# A fitted model's guesses for known or invented materials

Zr7Ni3Sn6Ir2 (I4/mmm) by ML-DFT-r2SCAN => elastic constant C13 87 GPa
Rh2(TeO4)3 (R-3) by ML-DFT-r2SCAN => elastic constant C13 65 GPa
Y10Ge4N3 (I4/mmm) by ML-DFT-r2SCAN => elastic constant C13 48 GPa
LaCu3SiNiSO10 (P-1) by ML-r2SCAN+U and HSE06 => elastic constant C13 81 GPa
SnCuF4 (C2/m) by ML-DFT-r2SCAN => elastic constant C13 30 GPa
KSc2Hf5N8 (R-3m) by ML-DFT-r2SCAN => elastic constant C13 83 GPa
CuNi2Zn6 (Cmmm) by ML-DFT-r2SCAN => elastic constant C13 106 GPa
Ba3Sc6Tl2In4SeS2 (P4mm) by ML-r2SCAN+rVV10 => elastic constant C13 32 GPa
BaNi2Ga3 (C2/c) by ML-DFT-r2SCAN => elastic constant C13 47 GPa
LaSc6ZnSi11Pd4 (I-4m2) by ML-DFT-r2SCAN => elastic constant C13 75 GPa
LaY2SrP (P3m1) by ML-r2SCAN+rVV10 => elastic constant C13 14 GPa
Sr2IrO4 (Pbca) by ML-DFT-r2SCAN => elastic constant C13 94 GPa
Fe4CoP4Rh2Au (P4/mmm) by ML-DFT-r2SCAN => elastic constant C13 123 GPa
Ba2LaAl4 (Immm) by ML-DFT-r2SCAN => elastic constant C13 17 GPa
Cu6InSn (P4/mmm) by ML-DFT-r2SCAN => elastic constant C13 108 GPa
Hf5C4Sb (Immm) by ML-DFT-r2SCAN => elastic constant C13 108 GPa
Y3Ca2As (P-3m1) by ML-r2SCAN+rVV10 => elastic constant C13 16 GPa
CaRu2GeC (Cmcm) by ML-DFT-r2SCAN => elastic constant C13 125 GPa
Li2Hg3I3Cl5F8 (P4/nmm) by ML-DFT-r2SCAN => elastic constant C13 18 GPa
YAgIn3 (I4mm) by ML-DFT-r2SCAN => elastic constant C13 51 GPa
Y3ZnFe2Cu2Ir9Pd7 (P1) by ML-DFT-r2SCAN => elastic constant C13 142 GPa
BaRh2BiAs (P21/m) by ML-DFT-r2SCAN => elastic constant C13 67 GPa
Sc3Bi2Se (Fddd) by ML-r2SCAN+rVV10 => elastic constant C13 48 GPa
YFeBiO5 (P21/c) by ML-r2SCAN+U => elastic constant C13 79 GPa